Machine-learning estimates, not calculations

* film of cubic ScSb (100) on tetragonal La2BiO2 (101): ML-predicted r2SCAN+rVV10 work of separation per unit area 0.9 J m-2